Estimates, from a fitted model

For each compound: ML-estimated band gap [electron volts]; ML-estimated incompressibility [GPa]; ML-estimated Debye temperature θ_D [kelvin]
K3TeClO4 4.11 27.2 240
BaHo1.98Gd0.02CuO5 2.29 136 390
SrNd2O4 4.87 108 380
La5P2Br3O9 4.78 72 300
NdCuTe0.98S0.02O 2.27 76 240
Ca2Se0.9S0.1O3I2 [Pnma] 3.78 32.8 200
K3Nb2SnSe11 1.45 19.7 170
CoCl3 2.27 23.1 230
Se6Ge2BiAg 1.23 35.5 180
Rb2VCsS4 2.35 17.7 160
KYbO2 4.47 90 370
MnBLaO4 [Fd-3m] 3.65 131 450
NaYS1.8O0.2 3.92 52 350
Hg2CBr2N2 3.19 22.6 120
Ga0.029Cd0.971S 2.47 61 220
Na2Pd0.95Pt0.05S2 1.39 40.8 260
Ba2NiN2 [I4/mmm] 1.07 52 240
Cs3Cu2Bi4.98Sb0.02S10 0.73 35.6 190
Ni3CdO4 2.25 172 450
Ge0.98Be0.02O 2.40 36.0 350
In0.95Ga1.05HgSe4 1.73 36.7 190
LaMgAsO 1.87 75 360
La0.48Bi1.52S3 0.93 49.0 220
Ba2Ga0.05Co0.95WO6 2.48 144 370